Estimated by a model fitted to DFT

estimated r2SCAN+rVV10 gives a film of Fd$\bar{3}$m CoCr$_{2}$O$_{4}$(100) on Fm$\bar{3}$m PbSe(110) a work per unit area to separate the interface into two free surfaces of 1.1 J/m2.
estimated r2SCAN+rVV10 gives a film of Pm$\bar{3}$m TiTc(100) on Pca2$_{1}$ PtGeSe(100) (remark: this method failed a lab check: work of separation) a work per unit area to separate the interface into two free surfaces of 3.18 J/m2.
estimated r2SCAN+rVV10 predicts that Sn(100) deposited on YB$_{2}$(10$\bar{1}$1) (aluminium diboride structure) (remark: this method has passed no lab check, and failed one on pairs that react) has a reversible work per unit area to separate the interface into two free surfaces of 1.93 J/m2.
estimated r2SCAN+rVV10 predicts that a film of Pm$\bar{3}$m TaIr$_{3}$(100) on P6$_{3}$/mmc Ta$_{2}$GaC(0001) has a work per unit area to separate the interface into two free surfaces of 6.81 J/m2.
estimated r2SCAN+rVV10 gives a film of Pm$\bar{3}$m NbIr$_{3}$(100) on Pm$\bar{3}$m KZnF$_{3}$(100) (remark: this method failed a lab check: work of separation) a work per unit area to separate the interface into two free surfaces of 1.86 J/m2.
estimated r2SCAN+rVV10 predicts that a film of Pnma Nb$_{2}$C(100) on P6$_{3}$/mmc Re(0001) has a work per unit area to separate the interface into two free surfaces of 3.88 J/m2.
estimated r2SCAN+rVV10 gives a film of Pm$\bar{3}$m CsCl(100) on Fm$\bar{3}$m K$_{2}$SiF$_{6}$(110) a work per unit area to separate the interface into two free surfaces of 0.29 J/m2.
estimated r2SCAN+rVV10 gives a film of Fm$\bar{3}$m MgSe(100) on I4$_{1}$/a CaZnF$_{4}$(001) a work per unit area to separate the interface into two free surfaces of 1.17 J/m2.
estimated r2SCAN+rVV10 gives a film of Pm$\bar{3}$m TmAu(100) on Cmcm SrSn(010) a work per unit area to separate the interface into two free surfaces of 1.51 J/m2.
estimated r2SCAN+rVV10 gives Nb(110) deposited on PtSi(210) (MnP structure) (remark: this method has passed no lab check, and failed one on pairs that react) a reversible work per unit area to separate the interface into two free surfaces of 3.56 J/m2.
estimated r2SCAN+rVV10 gives Pm-3m HoMg(100) on Cmc21 Ca3Ti2O7(100) (remark: this method failed a lab check: work of separation) a work per unit area to separate the interface into two free surfaces of 2.13 J/m2.
estimated r2SCAN+rVV10 predicts that La(001) deposited on Mo$_{2}$N(101) (anti-anatase structure) (remark: this method has passed no lab check, and failed one on pairs that react) has a reversible work per unit area to separate the interface into two free surfaces of 3.41 J/m2.